Values estimated by a neural network for real and hypothetical materials (not simulated directly).

| compound | space group | case | theory | remark | (+1/0) charge transition level above the VBM [eV] |
|---|---|---|---|---|---|
| niobium dioxide | I4$_1$/a, No. 88 | substitutional H on the O site | ML-DD-RSH-CAM | further charges may be stable | 0.98 |
| WSeS | P-6m2 | interstitial H | ML-r2SCAN+rVV10 with HSE06 band edges | further charges may be stable | 1.10 |
| Bi2Ti2O7 | C2/m | Cl on O's site | ML-HSE | further charges may be stable | 3.06 |
| tin telluride | Pnma, No. 62 | substitutional Sb on the Sn site | ML-HSE | further charges may be stable | 0.47 |
| aluminum arsenide | P6$_3$mc, No. 186 | interstitial As | ML-PBE0 | further charges may be stable | 0.80 |
| indium(III) selenide | Cc, No. 9 | substitutional Ti on the In site | ML-HSE | further charges may be stable | 0.57 |
| As2 Be4 P2 Si1 | Pmm2, No. 25 | interstitial Be | ML-DD-RSH-CAM | further charges may be stable | 1.00 |
| Mg3HgTe4 | I-42m | Al on Mg's site | ML-DD-RSH-CAM | further charges may be stable | 2.64 |
| Ag1 Al1 O4 Sr2 | I$\bar{4}$2m, No. 121 | H at an interstitial site | ML-HSE | further charges may be stable | 2.75 |
| As1 Bi4 Ga1 Ge4 O18 | P$\bar{1}$, No. 2 | interstitial O | ML-r2SCAN with HSE06 band edges | further charges may be stable | 1.00 |
| ordered Ba$_{0.75}$Sr$_{0.25}$O | Cmmm, No. 65 | substitutional I on the O site | ML-r2SCAN with HSE06 band edges | further charges may be stable | 3.36 |
| Ba2Cu7Ge3Se3S7 | R3m | S on Se's site | ML-HSE | further charges may be stable | 0.02 |
| Mg1 O2 Sr1 | Pnma, No. 62 | substitutional F on the O site | ML-r2SCAN with HSE06 band edges | further charges may be stable | 5.03 |
| ordered In$_{0.5}$Al$_{0.5}$N | I$\bar{4}$2d, No. 122 | substitutional Se on the N site | ML-HSE | further charges may be stable | 2.59 |
| TlMg(NO2)3 | R3 | interstitial Tl | ML-HSE | further charges may be stable | 2.80 |
| hafnium diselenide | R$\bar{3}$m, No. 166 | substitutional P on the Se site | ML-HSE | further charges may be stable | 0.01 |